Estimates for ideal, clean interfaces

compound, method, remark, work of separation W_sep [J m⁻²]
hexagonal Ru(0001)/tetragonal Sr4P2O(001) stack, estimated r2SCAN+rVV10, this method failed a lab check: work of separation, 1.64